Properties predicted by machine learning for materials that may not exist:

With ML-r2SCAN+rVV10, we obtain for Ca$_7$SiMo$_8$Pt$_7$O$_{47}$ (P312) an energy separation between the two highest valence bands of 0.007 eV.

Calculations on Ga8InZnRbH2Br16 (P-1) with ML-r2SCAN+rVV10 yield a hole effective mass along the c axis of 3.0 m_e.

With ML-DFT-r2SCAN, we obtain for Ti$_2$Fe$_2$CoAl (P3m1) a magnetisation μ$_{0M}$ of 0.077 T.

Calculations on ScMg$_5$Pt$_6$ (I4mm) with ML-DFT-r2SCAN yield a Poisson coefficient of 0.310.

With ML-r2SCAN shifted to the HSE06 gap, we obtain for Ba$_5$Re$_3$O$_{15}$Cl (P6$_3$cm) a Δn(589 nm) of 0.035.

With ML-DFT-r2SCAN, we obtain for Ag$_5$AsSe$_5$ (C2/m) a v$_t$ of 1.68 km/s.

Calculations on ThBrAt (P2$_1$/m) with ML-r2SCAN+rVV10 yield an interband imaginary permittivity ε″ at 3 eV of 2.25.

With ML-r2SCAN+rVV10, we obtain for amorphous Ti42Al30La28 oxide (remark: a learned potential made the glass) an average cation coordination of 5.79.

Calculations on LaCoPdSi$_2$ (I$\bar{4}$m2) with ML-DFT-r2SCAN yield a width of the energy range where the principal components of Re ε differ in sign of 0.000 eV.

With ML-DFT-r2SCAN, we obtain for EuV$_2$As$_2$ (I4/mmm) an interband imaginary permittivity ε″ at 2 eV of 11.8.

Calculations on C$_8$H$_{16}$N$_2$O$_6$Mg (P2$_1$/c) with ML-r2SCAN+rVV10 shifted to the HSE06 gap yield an Abbe number of 53.8.

With ML-DFT-r2SCAN, we obtain for Sr$_2$Sm$_6$Zn$_{27}$Ga (Pmm2) a 400–700 nm absorption cross section per volume of a sphere in water in the small-particle limit of 13.9 μm²/μm³.